Read every value below as a machine-learned estimate of what the stated method would give, not as a calculation or measurement. Some random noise has been added.

Here the relaxed film-substrate work of separation for a layer of Re(0001) on a substrate of molybdenum disilicide-type MoSi2(001) with 0.45 ML of S sandwiched between them (remark: this method has passed no lab check, and failed one on pairs that react) is given by estimated r2SCAN+rVV10 as 1.0 J/m2.
If you need the pair binding energy (neutral charge states, negative if unbound) for a single Mg atom replacing Ge paired with the Zn_Ge substitutional defect at nearest-neighbour distance in germanium, estimated HSE06 gives 0.4 eV.
Note on the first-neighbour pair formed by substitutional N on the Ge site and substitutional Cu in Ge (remark: all defects neutral): defect-defect binding energy with estimated HSE06 is 1.26 eV.
In this work, the interfacial work of separation for the Ag(111)/VN(001) (rock salt structure) boundary decorated with a sheet density of 2.4e14 C atoms per cm² (remark: not checked against measurements) at the estimated r2SCAN level is 1.1 J/m2.
Estimated HSE06 puts the interstitial detachment energy (cost of moving the added interstitial far from the cluster, all species neutral) for Pd at an interstitial site added to the Sn4V cluster in Si at 1.4 eV.
System: a complex of the Ti adatom and one Ti atom adsorbed on the sheet at nearest-neighbour separation in monolayer MoTe2; functional: estimated HSE06; neutral complex binding energy: about 2.6 eV.
